Estimates from a network trained on simulations for possibly hypothetical materials.

orthorhombic Ca$_2$VP$_3$ (Cmcm, #63) by ML-DFT-HSE06 -> estimated band gap E$_g$ 0.00 eV